Machine-learning estimates, not calculations

compound & space group & system & method & remark & result \\
\hline
zinc-blende SiGe & - & C on Ge's site next to C on Si's site, an ordered alloy & estimated HSE06 & shallow levels aren't counted & transition level above valence band (-1/-2) 0.98 eV \\
crystalline InGaZnO4, with Ga and Zn ordered in rows & - & Fe at a site normally held by Ga adjacent to an extra In atom between lattice sites & ML-estimated HSE06 & shallow levels aren't counted & E(+3/+2) − E_VBM 1.26 eV \\
diamond cubic Si & - & complex of oxygen replacing a silicon atom and interstitial sodium & surrogate HSE06 & shallow levels aren't counted & ε(0/-1) − E_V 1.03 eV \\
HfZrO4 & Pc & Ca on Hf's site next to N on O's site, an ordered alloy & estimated HSE06 & - & binding energy of the complex formed via Ca_Hf(-2) + N_O(+2) → Ca_Hf–N_O(0) 1.11 eV \\